Machine-learning estimates, not calculations

When trigonal Sm2O2S (0001) covered by orthorhombic PdGe (111) is calculated with ML-estimated r²SCAN+rVV10 (remark: this method failed a lab check: work of separation), the work per unit area to separate the interface into two free surfaces is 1.12 J/m².
We ran ML-estimated r²SCAN+rVV10 on cubic MgPd (100) covered by tetragonal Ni2B (101) and found that its work per unit area to separate the interface into two free surfaces is 3.61 J/m².
When R-3c Zr3O(10-11) on Pm-3m CoAl(110) is calculated with ML-estimated r²SCAN+rVV10, the work per unit area to separate the interface into two free surfaces is 3.25 J/m².
We ran ML-estimated r²SCAN+rVV10 on cubic TaIr3 (100) covered by hexagonal Be (0001) and found that its work per unit area to separate the interface into two free surfaces is 5.23 J/m².
We ran ML-estimated r²SCAN+rVV10 on cubic SrMg (100) covered by α-W (100) and found that its work per unit area to separate the interface into two free surfaces is 2.8 J/m².
When cubic Ag2O (100) covered by cubic Mo3Ge (100) is calculated with ML-estimated r²SCAN+rVV10 (remark: this method failed a lab check: work of separation), the work per unit area to separate the interface into two free surfaces is 3.88 J/m².
We ran ML-estimated r²SCAN+rVV10 on Pnma Ca2Si(001) on P42/m La2Pd2O5(111) and found that its work per unit area to separate the interface into two free surfaces is 2.64 J/m².
When P4/nmm CaHCl(001) on Cmcm Sr2Ta2O7(010) is calculated with ML-estimated r²SCAN+rVV10, the work per unit area to separate the interface into two free surfaces is 0.5 J/m².
When monoclinic Ni3Sn4 (001) covered by L12 HfIr3 (100) is calculated with ML-estimated r²SCAN+rVV10, the work per unit area to separate the interface into two free surfaces is 4.68 J/m².
When Pm-3m YZn(110) on R-3m BaGeF6(01-12) is calculated with ML-estimated r²SCAN+rVV10 (remark: this method failed a lab check: work of separation), the work per unit area to separate the interface into two free surfaces is 1.29 J/m².
When γ′-Cu3Al (100) covered by face-centered cubic Ag (111) is calculated with ML-estimated r²SCAN+rVV10, the work per unit area to separate the interface into two free surfaces is 2.41 J/m².
We ran ML-estimated r²SCAN+rVV10 on tetragonal TiAl (001) covered by rhombohedral Bi (01-12) and found that its work per unit area to separate the interface into two free surfaces is 2.96 J/m².
When rhombohedral LaCuO3 (11-20) covered by orthorhombic Ru5Si3 (110) is calculated with ML-estimated r²SCAN+rVV10, the work per unit area to separate the interface into two free surfaces is 3.12 J/m².
When P21212 Pd7Se4(010) on P-6m2 ZrTe(10-11) is calculated with ML-estimated r²SCAN+rVV10, the work per unit area to separate the interface into two free surfaces is 2.93 J/m².
We ran ML-estimated r²SCAN+rVV10 on tetragonal Ba2ZnN2 (101) covered by fcc Cu (111) (remark: this method failed a lab check: work of separation) and found that its work per unit area to separate the interface into two free surfaces is 0.77 J/m².
We ran ML-estimated r²SCAN+rVV10 on CoAl (110)/orthorhombic perovskite-structured CaZrO3 (001) (remark: this method failed a lab check: a work of adhesion's change between two substrates) and found that its reversible work per unit area to separate the interface into two free surfaces is 1.39 J/m².
When cubic AgCl (100) covered by hexagonal LaZn5 (0001) is calculated with ML-estimated r²SCAN+rVV10 (remark: this method failed a lab check: work of separation), the work per unit area to separate the interface into two free surfaces is 1.38 J/m².
When P63/mcm Mn5Ge3(10-10) on P21/m NbSe3(001) is calculated with ML-estimated r²SCAN+rVV10, the work per unit area to separate the interface into two free surfaces is 1.21 J/m².
When P21 HfZrO4(001) [ferroelectric hafnia (100)] on P42/nmc HfO2(001) is calculated with ML-estimated r²SCAN+rVV10, the work per unit area to separate the interface into two free surfaces is 3.65 J/m².
We ran ML-estimated r²SCAN+rVV10 on cubic RuSi (110) covered by monoclinic SrGa4O7 (001) and found that its work per unit area to separate the interface into two free surfaces is 1.54 J/m².
When vacancy-ordered double perovskite Cs2ZrCl6 (100) covered by cubic Laves phase ZrW2 (100) is calculated with ML-estimated r²SCAN+rVV10 (remark: this method failed a lab check: work of separation), the work per unit area to separate the interface into two free surfaces is 0.55 J/m².
We ran ML-estimated r²SCAN+rVV10 on tetragonal CuGaSe2 (110) covered by cubic YMg (100) (remark: this method failed a lab check: work of separation) and found that its work per unit area to separate the interface into two free surfaces is 2.9 J/m².
We ran ML-estimated r²SCAN+rVV10 on orthorhombic YF3 (010) covered by cubic LaSe (100) (remark: this method failed a lab check: work of separation) and found that its work per unit area to separate the interface into two free surfaces is 0.67 J/m².
We ran ML-estimated r²SCAN+rVV10 on TiN(001) on HfGeO4(112) (scheelite structure) (remark: this method failed a lab check: a work of adhesion's change between two substrates) and found that its reversible work per unit area to separate the interface into two free surfaces is 2.3 J/m².
When P-3m1 SnSe2(0001) on I41/amd ScPO4(100) is calculated with ML-estimated r²SCAN+rVV10, the work per unit area to separate the interface into two free surfaces is 0.24 J/m².
When cubic SrHg (100) covered by hexagonal LaGa2 (10-12) is calculated with ML-estimated r²SCAN+rVV10, the work per unit area to separate the interface into two free surfaces is 1.56 J/m².
We ran ML-estimated r²SCAN+rVV10 on 4H SiC (0001)A covered by cubic VH2 (111) (remark: this method failed a lab check: work of separation) and found that its work per unit area to separate the interface into two free surfaces is 3.39 J/m².
We ran ML-estimated r²SCAN+rVV10 on tetragonal K2PdCl4 (001) covered by trigonal Zr5Te6 (11-20) (remark: this method failed a lab check: work of separation) and found that its work per unit area to separate the interface into two free surfaces is 1.13 J/m².
We ran ML-estimated r²SCAN+rVV10 on rhombohedral CaPtF6 (01-12) covered by rhombohedral RbDyO2 (0001) and found that its work per unit area to separate the interface into two free surfaces is 0.95 J/m².
When cubic Li2Se (110) covered by orthorhombic YSi (111) is calculated with ML-estimated r²SCAN+rVV10 (remark: this method failed a lab check: work of separation), the work per unit area to separate the interface into two free surfaces is 0.65 J/m².
When cubic AlSb (110) covered by orthorhombic Rh2S3 (001) is calculated with ML-estimated r²SCAN+rVV10, the work per unit area to separate the interface into two free surfaces is 1.68 J/m².
When Au(111) on CaWO4(001) (scheelite structure) is calculated with ML-estimated r²SCAN+rVV10 (remark: this method failed a lab check: a work of adhesion's change between two substrates), the reversible work per unit area to separate the interface into two free surfaces is 0.43 J/m².